Estimates, from a fitted model

ML-estimated shear modulus [GPa]:
Cs2Na3Zn3F11, 21.7
BeSi0.7Sn0.3Sb2, 38.2
Ba0.92Ni4Sb7.3Sn4.7, 43.4
ClO3, 6.5
Sc2Zn2O5, 62
Pm-3m Ti3CN, 124
Ce0.85Pr0.15, 13.0
NdCr4Al8, 73
CdCuPbSe3, 16.7
Hf3GeC2, 125
Ni2GaB8, 123
Cu2AsHS4, 27.0
Fe2.925Ca0.081Mg0.0662Sr0.0028Al1.9Si3O12, 94
Zn0.288TaB1.632, 188
Na2Ga0.01Si0.99Se3, 10.3
SrSc6S10, 38.8
SrBaCdP2, 27.5
Nb2Pb4Te6S21, 16.4
LaAlCo4, 41.7
Im-3m Fe0.9Ni0.1, 70
Au5SiB2, 30.4